# Predictions of a model fitted to DFT for possibly hypothetical materials (not calculations)

Task: estimate the ML-r²SCAN result for HfZr3Pt4Rh3 (R-3m).
Answer: bulk modulus B 206 GPa